A machine-learned model estimated all of the following values to approximate the stated functional; they are not calculations or measurements. Some random noise has been added.

In the ML-r2SCAN description of the F interstitial at the interface of Si(001) with an overlayer of Lu (hcp) (remark: an idealized interface), the interfacial dopant segregation energy is -2.7 eV.
For the work of separation of a film of In(101) on VC(001) (rock salt structure) with Ti at 0.94 monolayer coverage at the interface (remark: not checked against measurements), ML-r2SCAN yields about 2.3 J/m2.
The value we adopt for the ML-HSE06 defect binding energy (pair and separate parts all uncharged, positive means bound) of a vacancy left by a missing Si atom paired with substitutional Mn on the Si site at nearest-neighbour distance in Si2N2O (Cmc21) is 3.0 eV.
The ML-HSE06 prediction for the neutral-pair binding energy of a complex of an interstitial Cr atom and the Al-on-W substitution at nearest-neighbour separation in bulk 2H-WS2 is 1.97 eV.
The ML-r2SCAN+rVV10 result for the relaxed work of separation (cost per unit area of detaching the film, with the impurity on the more favourable face) of the interface between Sn(100) and Si-ended Ti3SiC2(0001) (312 MAX structure) containing 6.2 atoms of F per square nanometre (remark: this method has passed no lab check, and failed one on pairs that react) is 0.9 J/m².
The ML-r2SCAN dopant segregation energy (best interface site relative to the semiconductor interior, negative if the interface is preferred) for C at an interstitial site at the junction of YRh5 and Si(110) (remark: an idealized interface) is about -2.18 eV.
